Estimated by a model fitted to DFT

Within ML-estimated r2SCAN+rVV10, the hexagonal WS2 (0001)/SiC (111)B [F-43m] interface is found to have a separation work of 0.56 J/m^2.
Within ML-estimated r2SCAN+rVV10, the cubic Ir (111)/tetragonal ZnF2 (110) interface (remark: this method failed a lab check: work of separation) is found to have a separation work of 0.75 J/m^2.
the trigonal Ge3N4 (10-10)/orthorhombic ScAlN2 (010) [wurtzite (10-10)] interface was studied in ML-estimated r2SCAN+rVV10, where its separation work equals 2.92 J/m^2.
Within ML-estimated r2SCAN+rVV10, the cubic KBr (110)/cubic BaSe (100) interface is found to have a separation work of 0.37 J/m^2.
Within ML-estimated r2SCAN+rVV10, P6/mmm AlB2(10-12) on Fm-3m Pd(110) is found to have a separation work of 4.56 J/m^2.
Within ML-estimated r2SCAN+rVV10, the orthorhombic Pd3Te2 (010)/tetragonal Ba2PbO4 (001) interface (remark: this method failed a lab check: work of separation) is found to have a separation work of 0.96 J/m^2.
the tetragonal Zr3Te (100)/hexagonal CuAlO2 (10-10) interface was studied in ML-estimated r2SCAN+rVV10 (remark: this method failed a lab check: work of separation), where its separation work equals 1.78 J/m^2.
the cubic LaMg3 (100)/rhombohedral InBO3 (10-14) interface was studied in ML-estimated r2SCAN+rVV10 (remark: this method failed a lab check: work of separation), where its separation work equals 2.01 J/m^2.
the orthorhombic VB (010)/cubic Nb (110) interface was studied in ML-estimated r2SCAN+rVV10, where its separation work equals 5.3 J/m^2.
Within ML-estimated r2SCAN+rVV10, the hexagonal LaCu2 (0001)/tetragonal NbIr (101) interface is found to have a separation work of 3.25 J/m^2.
the cubic V3Sb (110)/cubic GaP (110) interface was studied in ML-estimated r2SCAN+rVV10 (remark: this method failed a lab check: work of separation), where its separation work equals 3.91 J/m^2.
Within ML-estimated r2SCAN+rVV10, P63/mmc Ru(10-10) on R-3 Mo3Te4(10-11) is found to have a separation work of 2.17 J/m^2.
Within ML-estimated r2SCAN+rVV10, the hexagonal AuSn (10-10)/tetragonal WB (112) interface is found to have a separation work of 1.81 J/m^2.
the cubic HfC (100)/rhombohedral NiS (11-20) interface was studied in ML-estimated r2SCAN+rVV10, where its separation work equals 1.9 J/m^2.
Within ML-estimated r2SCAN+rVV10, the tetragonal MnIr (112)/rhombohedral Bi4Se3 (0001) interface is found to have a separation work of 1.84 J/m^2.
Within ML-estimated r2SCAN+rVV10, the monoclinic NbAs2 (20-1)/tetragonal TiAlN2 (001) [rock salt (100)] interface is found to have a separation work of 2.08 J/m^2.